Surrogate-model predictions

We ran estimated r²SCAN+rVV10 on the Rb2PtCl6(111)/PtS2(0001) interface and found that its ideal work of separation is 0.3 J m⁻². We ran estimated r²SCAN+rVV10 on an Al(111) coating on CuAl2-type W2B(101) (remark: this method has passed no lab check, and failed one on pairs that react) and found that its ideal work of separation is 4 J m⁻². When the Nb3B2(100)/rhombohedral CuAlO2(01-12) interface is calculated with estimated r²SCAN+rVV10 (remark: this method failed a lab check: work of separation), the ideal work of separation is 1.9 J m⁻². We ran estimated r²SCAN+rVV10 on the Fe(111)/La3TaO7(110) interface (remark: this method failed a lab check: work of separation) and found that its ideal work of separation is 1.5 J m⁻². When the LaRh2(111)/BaO2(001) interface is calculated with estimated r²SCAN+rVV10 (remark: this method failed a lab check: work of separation), the ideal work of separation is 2.8 J m⁻². We ran estimated r²SCAN+rVV10 on the CoSi2(110)/Cu3VS4(110) interface (remark: this method failed a lab check: work of separation) and found that its ideal work of separation is 1.3 J m⁻². When the Au(100)/Sr3SnO(110) interface is calculated with estimated r²SCAN+rVV10, the ideal work of separation is 1.8 J m⁻². We ran estimated r²SCAN+rVV10 on the Ni2Si(100)/TaSb2(001) interface and found that its ideal work of separation is 3.6 J m⁻². When the TaP(001)/TiC(100) interface is calculated with estimated r²SCAN+rVV10, the ideal work of separation is 3.6 J m⁻². We ran estimated r²SCAN+rVV10 on the Ca2Ga2O5(010)/Sr3BiN(110) interface and found that its ideal work of separation is 1.2 J m⁻². We ran estimated r²SCAN+rVV10 on Im-3m Fe(111) on P-3m1 TiS2(0001) (remark: this method failed a lab check: work of separation) and found that its ideal work of separation is 1.9 J m⁻². When the Ru(0001)/Ho2O2Se(0001) interface is calculated with estimated r²SCAN+rVV10 (remark: this method failed a lab check: work of separation), the ideal work of separation is 1.6 J m⁻².